Estimates, from a fitted model

# ML-estimated enthalpy of formation from the elements [eV/atom]; ML-estimated thermal conductivity [W/m·K]; ML-estimated atomic volume [Å³/atom]; ML-estimated bulk modulus [GPa]; ML-estimated Debye temperature [K]
RbErF4: -3.97, 2.17, 16.9, 48.1, 274
ZnRu: -0.07, 51, 13.7, 186, 385
Cs0.3Rb2.7P: -0.35, 0.54, 38, 15.9, 143
Sb2MoH4O10: -1.46, 2.34, 11.2, 45.8, 366
GeI3Br7: -0.34, 0.61, 36, 8.8, 105
Ni2Pd3: -0.04, 91, 13.4, 184, 330
Na8Te6Ge: -0.88, 0.80, 31, 19.2, 170
Ti4Sn: -0.30, 3.88, 17.8, 113, 346
TlH3: 0.32, 3.28, 14.6, 19.0, 159
Lu3CrO6 (R-3, rhombohedral): -3.51, 4.43, 12.5, 177, 432
Fe8Si15Ta8Ti: -0.52, 4.79, 13.3, 211, 509
Zn2In2O5: -1.84, 12.4, 12.6, 158, 403
Rb2TmCoBr2O9: -1.30, 1.10, 16.4, 37.7, 258
Cs2CrS4: -1.06, 0.91, 32, 14.3, 151
BaMg: -0.09, 16.4, 41, 15.9, 172
MnHg2Bi2Se6: -0.39, 0.53, 26, 43.5, 149
BaH4(IO)2: -1.40, 1.03, 18.8, 19.6, 174
Al4I6CO: -0.91, 1.35, 33, 14.7, 149
Pa-3 Cd2Ge: 0.01, 2.66, 23, 60, 233
MnAu3: -0.15, 46.4, 16.5, 135, 195
K3WN3: -0.54, 2.25, 20, 38.3, 252
HfAl0.7Zn2.3: -0.36, 30.0, 16.4, 108, 330
lithium hexafluorostannate: -2.99, 4.48, 11.1, 45.7, 413
Fe3PdS4: -0.52, 5.5, 17.0, 74, 296
PtSe3: -0.31, 2.92, 21, 47.9, 212
cerium monoxide: -3.16, 15.5, 16.2, 131, 386
V0.64S0.36O2: -2.02, 3.32, 12.1, 42.3, 408
Mo2SiH4O10: -1.82, 2.06, 11.5, 33.6, 368
Fe(BrO3)2: -0.33, 2.83, 14.9, 27.5, 255
Eu2TiAl: -0.21, 4.73, 29, 30.8, 189
Pt3N2: 0.31, 33.6, 12.4, 256, 285
Mn2Ga3: -0.20, 8.5, 14.7, 92, 343